Properties predicted by machine learning for possibly hypothetical materials (not simulated directly):

Ba3NTe (space group P6_3/mmc), neutral N vacancy, under nitrogen-rich conditions by ML-DFT (r2SCAN) => formation energy E_f 2.3 eV
amorphous W51Nb40Te9 by ML-DFT (r2SCAN) (remark: a learned potential made the glass) => dens. 13.1 g cm⁻³
TaN (110)/1L Bi2Te3 junction by ML-r2SCAN+rVV10 with HSE06 band edges (remark: this method failed a lab check) => n-type Schottky barrier height -0.7 eV
K (110) on LiGaO2 (100) by ML-r2SCAN+rVV10 (remark: this method failed a lab check) => separation work 1.1 J/m^2
junction between BaTiO3 and BiLuO3, coherently strained to (001)-oriented KTa0.75Nb0.25O3 by an ML model of a dielectric-dependent hybrid + spin-orbit coupling (remark: this method failed a lab check) => valence band lineup (BaTiO3 measured from BiLuO3) -0.9 eV
Pu4MoSi3 (space group I4/mcm) by ML-DFT (r2SCAN) => predicted energy gap 0.0 eV
TiIr3 in contact with ZnSe (110) by ML-r2SCAN with HSE06 band edges (remark: this method failed a lab check) => n-type Schottky barrier height 0.9 eV
junction between InxGa1−xN (x = 0.1875) and GaN, coherently strained to (10−10)-oriented Mg0.375Zn0.625O by ML-HSE06 + spin-orbit coupling (remark: this method failed a lab check) => conduction band lineup (GaN measured from In0.1875Ga0.8125N) 0.4 eV
YNiBi (space group F-43m), Sb incorporated on the Bi sublattice, under the most favorable growth conditions for the defect by ML-r2SCAN with HSE06 band edges (remark: further charges may be stable) => defect formation enthalpy with the Fermi energy at midgap 0.0 eV
BaRhLa6 (space group P-6m2) by ML-DFT (r2SCAN) => plasma energy 2.0 eV
BL CdFe2S4 by ML-r2SCAN+rVV10 (remark: this method failed a lab check) => work of adhesion (Wad) 0.36 J/m^2
CsHoZnTe3 (space group Cmcm), Li incorporated on the Zn sublattice, under the most favorable growth conditions for the defect by ML-r2SCAN+rVV10 with HSE06 band edges (remark: further charges may be stable) => defect formation enthalpy with the Fermi energy at midgap -0.4 eV
ZrSn(PO4)2 (space group Ima2) by ML-DFT (r2SCAN) => r2SCAN high-frequency relative permittivity 3.4
Eu2TiO5 (space group Pnma), Eu vacancy by ML-r2SCAN with HSE06 band edges (remark: further charges may be stable) => acceptor level (0/-1) above Ev 1.6 eV
Y3Pt4Al7 (space group C2/m) by ML-DFT (r2SCAN) => predicted energy gap 0.0 eV
CuBaPt2O6 (space group Cmmm) by ML-r2SCAN+U => compression modulus 172 GPa
junction between Si1−xGex (x = 0.9375) and Si1−xGex (x = 0.4375), coherently strained to (110)-oriented Ge by ML-HSE06 + spin-orbit coupling (remark: this method failed a lab check) => conduction band lineup (Si0.5625Ge0.4375 measured from Si0.0625Ge0.9375) -0.2 eV
Y6InGa2 (space group Immm) by ML-DFT (r2SCAN) => compression modulus 56 GPa
CuP2O4 (space group P4_2/mbc), migration of the Cu vacancy, ion charge: 2, path: the easiest by ML-r2SCAN on a learned potential's paths => migration barrier 0.9 eV
CoSc5Nb6O24 (010) (space group P-1), from the bulk band edges by ML-DFT (r2SCAN) => valence band maximum below the vacuum level 7.2 eV
Rb4Na2Hf2Te7 (space group P-1) by ML-DFT (r2SCAN) => r2SCAN high-frequency relative permittivity 4.4
monolayer h-BN on Cd(10-10) by ML-r2SCAN+rVV10 => unrelaxed work of separation W_sep 0.3 J/m^2
metavariscite AlPO4·2H2O by ML-DFT (r2SCAN) => electron band mass 0.5 mₑ
monolayer BiOBr on Rh(110) by ML-r2SCAN+rVV10 => unrelaxed work of separation W_sep 0.8 J/m^2